| Crystal | Theory | Remark | Work of separation W_sep [J m-2] |
|---|---|---|---|
| TiN(001) on B-ended AlB2(10−14) (aluminium diboride structure) | ML-r²SCAN+rVV10 | this method failed a lab check | 1.66 |
| Ca(111)/β-NaFeO2-structured LiGaO₂(100) interface | ML-r²SCAN+rVV10 | this method failed a lab check | 2.47 |
| Sb(0001) on LiTaO3(10−10) (lithium niobate structure) | ML-r²SCAN+rVV10 | this method failed a lab check | 0.29 |
| Pt(001) on OsB2(110) (ruthenium diboride structure) | ML-r²SCAN+rVV10 | this method failed a lab check | 4.46 |